Formula, Space group, Case, Method, Remark, Result
BeCu/AlGaN2 (10-10), -, -, ML-r2SCAN, -, interface energy per unit area 0.7 J m-2
ZrTiIr, No. 107, -, ML-r2SCAN, -, bulk modulus 169 GPa
RhTaO4, No. 30, point defect V_{Ta}, ML-HSE06, further charges may be stable, trap level Et − Ev (0/-) 0.9 eV
RbScO2, No. 194, -, ML-r2SCAN, -, electronic part of the relative permittivity (εel) 3.8
"NdZn (110)/Re (10-11), coincidence cell 3", -, -, ML-r²SCAN+rVV10, this method failed a lab check, work of separation 3.6 J m-2
Mg2Sb2O7, Imma, -, ML-HSE06, -, predicted Eg 3.6 eV
Sr3Rh2Au, No. 123, -, ML-r2SCAN, -, rigidity modulus 22 GPa
Cs4Se3S3, P1, -, ML-GW (G0W0 from r²SCAN), -, predicted Eg 2.9 eV
zinc-blende HgTe, -, "Hg/Te site exchange, charge: 0", ML-r²SCAN+rVV10, -, close anti-site pair energy 2.7 eV
Mo(110) on BiOCl(001) (matlockite structure), -, -, ML-r²SCAN+rVV10 with HSE06 band edges, -, Schottky barrier Φn -0.1 eV
O3Te8, R-3, (10-11) surface, an ML model of the study of adsorption in HSE06+D4 (starting from r²SCAN's structures), -, HSE06-D4 Ead of H -0.1 eV
FeGa4(310) surface, No. 87, -, ML-r2SCAN, -, work function φ 4.3 eV
Ni(111) on B-ended ZrB2(0001) (aluminium diboride structure), -, -, ML-r²SCAN+rVV10, this method failed a lab check, work of separation 5.3 J m-2
Mg2ScTaO6, No. 225, -, ML-r²SCAN+U and HSE06, -, static dielectric constant 44
RbK2PaF8, I-4m2, -, ML-r2SCAN, -, ΔEf -3.7 eV per atom
"SrPd5 (0001)/Cu (100), coincidence cell 3", -, -, ML-r²SCAN+rVV10, this method failed a lab check, work of separation 3.5 J m-2